## MgZrN2 in R-3m, (10-14) surface
ML-r2SCAN results
VBM depth below vacuum: 4.20 eV

## (101) BaAs₂O₄ surface in No. 14
ML-r2SCAN results
VBM depth below vacuum: 5.56 eV